Output of a DFT surrogate for known or invented materials:

Compound  Symmetry  Functional  Shear modulus [GPa]
NbTiAl3  P63/mmc  ML-DFT (r2SCAN)  88